Surrogate-model predictions

{"compound": "Bi(0001) on a RhSi(110) substrate", "method": "estimated r²SCAN+rVV10", "remark": "this method has passed no lab check, and failed one on pairs that react", "work of separation W_sep [J m-2]": 0.91}
{"compound": "P63mc GaN(10-10) on I41/a SrZnF4(101)", "method": "estimated r²SCAN+rVV10", "work of separation W_sep [J m-2]": 1.35}
{"compound": "Ru(0001) on a CoSi2(111) substrate", "method": "estimated r²SCAN+rVV10", "remark": "this method has passed no lab check, and failed one on pairs that react", "work of separation W_sep [J m-2]": 4.6}
{"compound": "I-42d CaGeN2(101) on P42/mnm MgH2(101)", "method": "estimated r²SCAN+rVV10", "work of separation W_sep [J m-2]": 1.72}
{"compound": "tetragonal MnAl(001) grown on tetragonal SnO(001)", "method": "estimated r²SCAN+rVV10", "remark": "this method failed a lab check: work of separation", "work of separation W_sep [J m-2]": 1.47}
{"compound": "hexagonal NbSi2(10-10) grown on tetragonal AgGaTe2(101)", "method": "estimated r²SCAN+rVV10", "remark": "this method failed a lab check: work of separation", "work of separation W_sep [J m-2]": 1.66}
{"compound": "Ce(001) on a TaN-terminated Ta2N(−12−11) substrate", "method": "estimated r²SCAN+rVV10", "remark": "this method has passed no lab check, and failed one on pairs that react", "work of separation W_sep [J m-2]": 2.85}
{"compound": "cubic NiAl(111) grown on cubic BAs(111)B", "method": "estimated r²SCAN+rVV10", "remark": "this method failed a lab check: work of separation", "work of separation W_sep [J m-2]": 3.18}
{"compound": "hexagonal ZrTe(10-10) grown on monoclinic Hf2Te(001)", "method": "estimated r²SCAN+rVV10", "work of separation W_sep [J m-2]": 0.79}
{"compound": "cubic Fe(111) grown on tetragonal Ta5Si3(110)", "method": "estimated r²SCAN+rVV10", "work of separation W_sep [J m-2]": 4.5}
{"compound": "cubic Ti3InN(100) grown on tetragonal SrGa4(103)", "method": "estimated r²SCAN+rVV10", "work of separation W_sep [J m-2]": 2.22}
{"compound": "Cu(111) on a VC(001) substrate", "method": "estimated r²SCAN+rVV10", "remark": "this method has passed no lab check, and failed one on pairs that react", "work of separation W_sep [J m-2]": 2.45}
{"compound": "Ti(0001) on a 4H-structured SiC(11−20) substrate", "method": "estimated r²SCAN+rVV10", "remark": "this method failed its lab check", "work of separation W_sep [J m-2]": 4.44}
{"compound": "Fm-3m Yb(111) on F-43m BAs(111)B", "method": "estimated r²SCAN+rVV10", "remark": "this method failed a lab check: work of separation", "work of separation W_sep [J m-2]": 2.19}
{"compound": "cubic Mo(110) grown on cubic YPtSb(100)", "method": "estimated r²SCAN+rVV10", "remark": "this method failed a lab check: work of separation", "work of separation W_sep [J m-2]": 2.74}
{"compound": "Ag(111) on Ta-ended Ta2N(0001) (ε-Fe2N structure)", "method": "estimated r²SCAN+rVV10", "remark": "this method has passed no lab check, and failed one on pairs that react", "work of separation W_sep [J m-2]": 3.22}
{"compound": "cubic YNi2(110) grown on trigonal Ti3O(10-11)", "method": "estimated r²SCAN+rVV10", "work of separation W_sep [J m-2]": 3.7}
{"compound": "tetragonal Nb4O5(100) grown on cubic Ca3SnO(100)", "method": "estimated r²SCAN+rVV10", "remark": "this method failed a lab check: work of separation", "work of separation W_sep [J m-2]": 1.46}
{"compound": "rhombohedral BiFeO3(11-20) grown on cubic Li2S(110)", "method": "estimated r²SCAN+rVV10", "work of separation W_sep [J m-2]": 1.45}
{"compound": "trigonal PtTe2(0001) grown on tetragonal ZrO2(101)", "method": "estimated r²SCAN+rVV10", "remark": "this method failed a lab check: work of separation", "work of separation W_sep [J m-2]": 0.39}
{"compound": "hexagonal LaCu2(10-10) grown on cubic Fe4N(100)", "method": "estimated r²SCAN+rVV10", "work of separation W_sep [J m-2]": 3.62}
{"compound": "Pm-3m ScRh3(100) on Pa-3 PdAs2(100)", "method": "estimated r²SCAN+rVV10", "work of separation W_sep [J m-2]": 3.37}
{"compound": "Al(001) on a Mo-terminated MoB2(0001) substrate", "method": "estimated r²SCAN+rVV10", "remark": "this method has passed no lab check, and failed one on pairs that react", "work of separation W_sep [J m-2]": 4.4}
{"compound": "Ca(001) on BaWO4(101) (scheelite structure)", "method": "estimated r²SCAN+rVV10", "remark": "this method failed a lab check: a work of adhesion's change between two substrates", "work of separation W_sep [J m-2]": 0.8}
{"compound": "cubic Co2FeAl(110) grown on tetragonal Bi2MgO6(110)", "method": "estimated r²SCAN+rVV10", "remark": "this method failed a lab check: work of separation", "work of separation W_sep [J m-2]": 4.94}
{"compound": "Mo(110) on Li3PO4(010) (lithiophosphate structure)", "method": "estimated r²SCAN+rVV10", "remark": "this method failed a lab check: a work of adhesion's change between two substrates", "work of separation W_sep [J m-2]": 0.73}
{"compound": "Fm-3m DyH2(110) on Fm-3m Rb2SnCl6(110)", "method": "estimated r²SCAN+rVV10", "remark": "this method failed a lab check: work of separation", "work of separation W_sep [J m-2]": 1.11}
{"compound": "cubic MgAl2O4(100) grown on tetragonal BiOI(001)", "method": "estimated r²SCAN+rVV10", "work of separation W_sep [J m-2]": 0.35}
{"compound": "cubic LuPd(100) grown on cubic ScPt(111)", "method": "estimated r²SCAN+rVV10", "work of separation W_sep [J m-2]": 3.38}
{"compound": "cubic Mo3Al2C(110) grown on cubic CuS2(110)", "method": "estimated r²SCAN+rVV10", "work of separation W_sep [J m-2]": 3.15}
{"compound": "cubic Nb3Te(111) grown on cubic PbS(111)", "method": "estimated r²SCAN+rVV10", "remark": "this method failed a lab check: work of separation", "work of separation W_sep [J m-2]": 2.33}
{"compound": "rhombohedral PdCoO2(0001) grown on rhombohedral Ti2O3(0001)", "method": "estimated r²SCAN+rVV10", "work of separation W_sep [J m-2]": 4.84}